{"compound": "trigonal W₇Sn₄S₁₄Cl₈", "space_group": "P3, no. 143", "method": "ML-HSE", "electronic dielectric constant": 6.50}
{"compound": "tetragonal Re₃NAs₆", "space_group": "I4/mmm, no. 139", "method": "ML-r2SCAN+rVV10", "G [GPa]": 108}
{"compound": "amorphous Ga76K24 oxide", "method": "ML-r2SCAN with HSE06's shift", "remark": "a learned potential made the glass; this method failed a lab check", "predicted E_Tauc [eV]": 3.44}
{"compound": "Hf (0001) on top of Ni₂B (112)", "method": "ML-r2SCAN+rVV10", "remark": "this method failed a lab check", "ideal work of separation [J/m^2]": 4.79}
{"compound": "chalcopyrite SnCdSb₂", "system": "(102) surface plane", "method": "ML-r²SCAN", "γ_surf [J/m^2]": 0.45}
{"compound": "Ag4C2OS", "space_group": "P-6m2", "method": "ML-r²SCAN", "intraband plasma frequency [eV]": 3.53}
{"compound": "CuAu (101) on top of LaAlO₃ (10−14)", "method": "ML-r2SCAN+rVV10 with HSE06 band edges", "n-type Schottky barrier [eV]": 1.84}
{"compound": "Si₀.₇₁₈₇₅Ge₀.₂₈₁₂₅/Al₀.₃₁₂₅Ga₀.₆₈₇₅As₀.₃₁₂₅P₀.₆₈₇₅ interface on a (110) GaAs substrate", "method": "ML-HSE06+SOC", "remark": "this method failed a lab check", "valence band offset ΔE_v (positive if lower in Al₀.₃₁₂₅Ga₀.₆₈₇₅As₀.₃₁₂₅P₀.₆₈₇₅) [eV]": 0.47}
{"compound": "rhombohedral barium cobalt plutonium oxide BaCoPuO₅", "space_group": "R3m, no. 160", "method": "ML-HSE", "electronic dielectric constant": 5.10}
{"compound": "Ag2CdGeSe4", "space_group": "I-4", "method": "ML-r²SCAN", "high-frequency dielectric constant ε_∞ (r2SCAN)": 8.6}
{"compound": "monoclinic gadolinium niobium fluoride GdNbF₈", "space_group": "Pc, no. 7", "method": "ML-HSE06+D3", "predicted VBM–CBM gap [eV]": 6.65}
{"compound": "Pt4Zr3As", "space_group": "Pm-3m", "system": "(110) surface", "method": "ML-GGA-PBEsol", "γ_surf [J/m^2]": 1.13}
{"compound": "Pt (111) on top of VB (101)", "method": "ML-r2SCAN+rVV10", "remark": "this method failed a lab check", "ideal work of separation [J/m^2]": 4.62}
{"compound": "CdCa2P2", "space_group": "P-3m1", "system": "(10-12) surface, from the bulk band edges", "method": "ML-r2SCAN+rVV10", "valence band maximum below the vacuum level [eV]": 3.73}
{"compound": "Rh", "space_group": "Fm-3m", "system": "dilute B solute", "method": "ML-r²SCAN", "ΔH_sol (elemental solute reference) [eV]": -0.06}
{"compound": "CoAlO3", "space_group": "C2/m", "system": "(100) surface, from the bulk band edges", "method": "ML-HSE", "valence band maximum below the vacuum level [eV]": 7.55}